| crystal | symmetry | case | method | valence band maximum below the vacuum level [eV] |
|---|---|---|---|---|
| Ba3Na4P4 (001) surface | Immm | from the bulk band edges | ML-r2SCAN+rVV10 | 1.86 |
| gamma-MoNa2O4 (001) surface | - | from the bulk band edges | ML-r2SCAN | 7.65 |